Neural-network predictions for known or invented materials (not calculations):

ScAgP2S6 in bilayer form by ML-r²SCAN+rVV10 (remark: this method failed a lab check) → interlayer separation energy 0.242 J/m2
amorphous Te61La28Sb11 by ML-r²SCAN (remark: a learned potential made the glass) → static k value 28.0
4H-SiC/Ba0.8Y0.2O1.1 interface by ML-r²SCAN with hybrid band edges (remark: a learned potential made the glass; this method failed a lab check) → conduction-band offset ΔEc (insulator relative to the semiconductor) -0.46 eV
NbNi2LuSr2O8 (116) [I4/mcm], from the bulk band edges by ML-HSE06 → ionization potential (IP) 5.69 eV
ScAgTe2 [P-3m1] by ML-r²SCAN and r²SCAN+rVV10 → ε∞ 13.5
Cu2Ga [Pnma] by ML-PBEsol + SOC → ρ(300 K) 6.9 micro-ohm cm
SbP2O7 [P21] by ML-HSE06 → estimated Eg 1.43 eV
Mo3Co4 (001) [I4/mmm] by ML-r²SCAN → specific surface energy 2.57 J/m2
Pb3NbSc6Ba3 [I-43m] by ML-r²SCAN → rigidity modulus 23.1 GPa
film of Bi (0001) on Sr-terminated SrHfO3 (101) by ML-r²SCAN+rVV10 with HSE06 band edges → n-type barrier height 3.53 eV
film of TiN (001) on β-silicon nitride-structured Si3N4 (10−10) by ML-r²SCAN+rVV10 (remark: this method failed a lab check) → work of separation (WoS) 1.95 J/m2
BiSb5Te4 [Imm2] by ML-r²SCAN+rVV10 → plasma frequency 1.91 eV